# Output of a DFT surrogate for known or invented materials

Compound & Space group & System & Functional & Remark & Result \\
\hline
Hf4Co2Th3Ga2 & P2/m & - & ML-DFT-r2SCAN & - & cohesive energy per atom 5.59 eV/atom \\
TlGa2OsO6 & No. 9 & - & ML-r2SCAN+U & - & elastic modulus 107 GPa \\
ScMgFe2 & No. 139 & - & ML-DFT-r2SCAN & - & maximum magnetic moment on an individual atom 2.77 Bohr magnetons \\
CaAlGa2C2N & No. 7 & - & ML-DFT-r2SCAN & - & electron DOS mass m_de 0.43 mₑ \\
Li2PbF6 & No. 136 & 300 K & ML-DFT-r2SCAN & - & heat-capacity-weighted phonon–phonon linewidth in per cent of frequency 6.67 \\
Ta3VGa4Pt8 & No. 108 & - & ML-DFT-r2SCAN & - & Pugh's ratio B/G 2.66 \\
LiCoSe2 & No. 15 & V_Li center, at the allowed chemical potentials that minimize its formation energy & ML-r2SCAN with HSE06 band edges & further charges may be stable & formation energy at the VBM for charge state -1 0.71 eV \\
Ce(001) on Al-ended Nb2AlC(0001) (211 MAX structure) & - & - & ML-r2SCAN+rVV10 & this method failed a lab check & Young's contact angle 17 ° \\